ML-HSE06 + SOC predicts that In0.625Al0.375As/In0.1875Ga0.8125Sb on InAs(110) (remark: this method failed a lab check) has a valence band step from In0.1875Ga0.8125Sb to In0.625Al0.375As of -0.8 eV.
ML-HSE06 + SOC gives the Al0.75Ga0.25P–In0.5Ga0.5As heterointerface, (001) orientation, at the in-plane lattice constant of GaAs (remark: this method failed a lab check) a valence band step from In0.5Ga0.5As to Al0.75Ga0.25P of -0.9 eV.
ML-HSE06 + SOC predicts that AlAs/GaAs0.75Sb0.25 on In0.125Al0.875As(110) (remark: this method failed a lab check) has a valence band step from GaAs0.75Sb0.25 to AlAs of -0.9 eV.
ML-HSE06 + SOC gives the GaP0.5625Sb0.4375–Hg0.0625Cd0.375Mg0.5625S heterointerface, (001) orientation, at the in-plane lattice constant of Hg0.375Cd0.625S (remark: this method failed a lab check) a valence band step from Hg0.0625Cd0.375Mg0.5625S to GaP0.5625Sb0.4375 of 2.0 eV.
ML-HSE06 + SOC gives the In0.9375Ga0.0625As–Zn0.4375Cd0.4375Mg0.125Se heterointerface, (001) orientation, at the in-plane lattice constant of InP (remark: this method failed a lab check) a valence band step from Zn0.4375Cd0.4375Mg0.125Se to In0.9375Ga0.0625As of 1.1 eV.
ML-HSE06 + SOC predicts that the Zn0.25Cd0.75Se–In0.25Al0.75P heterointerface, (001) orientation, at the in-plane lattice constant of GaAs (remark: this method failed a lab check) has a valence band step from In0.25Al0.75P to Zn0.25Cd0.75Se of 0.1 eV.
ML-HSE06 + SOC gives the In0.3125Ga0.6875As0.125Sb0.875–InAs0.8125Sb0.1875 heterointerface, (001) orientation, at the in-plane lattice constant of In0.875Al0.125As (remark: this method failed a lab check) a valence band step from InAs0.8125Sb0.1875 to In0.3125Ga0.6875As0.125Sb0.875 of 0.4 eV.
ML-HSE06 + SOC gives In0.25Ga0.75As0.4375P0.5625/Al0.875Ga0.125As on InP(001) (remark: this method failed a lab check) a valence band step from Al0.875Ga0.125As to In0.25Ga0.75As0.4375P0.5625 of 0.3 eV.
ML-HSE06 + SOC predicts that the Al0.875Ga0.125As0.625Sb0.375–In0.6875Ga0.3125P0.6875Sb0.3125 heterointerface, (110) orientation, at the in-plane lattice constant of InAs (remark: this method failed a lab check) has a valence band step from In0.6875Ga0.3125P0.6875Sb0.3125 to Al0.875Ga0.125As0.625Sb0.375 of -0.1 eV.
ML-HSE06 + SOC gives CdSe0.0625Te0.9375/Zn0.25Cd0.75Te on CdTe(110) (remark: this method failed a lab check) a valence band step from Zn0.25Cd0.75Te to CdSe0.0625Te0.9375 of -0.1 eV.
ML-HSE06 + SOC gives the In0.875Ga0.125As–In0.8125Ga0.1875P heterointerface, (001) orientation, at the in-plane lattice constant of InP (remark: this method failed a lab check) a valence band step from In0.8125Ga0.1875P to In0.875Ga0.125As of 0.5 eV.
ML-HSE06 + SOC predicts that the CdS0.6875Se0.3125–In0.1875Al0.8125As heterointerface, (001) orientation, at the in-plane lattice constant of AlAs (remark: this method failed a lab check) has a valence band step from In0.1875Al0.8125As to CdS0.6875Se0.3125 of -0.8 eV.